Calculated results with some random noise added

α-Al2O3, first-neighbour pair formed by Mg at a site normally held by Al and the Zr_Al substitutional defect / approximate HSE06 / thermodynamic 0/-1 level above the valence band: 6.57 eV
m-HfO2, Sr on the Hf sublattice immediately neighbouring the W_Hf substitutional defect / approximate HSE06 (remark: the host may rearrange around Sr_Hf–W_Hf(+2)) / +2/0 level, VBM-referenced: 0.88 eV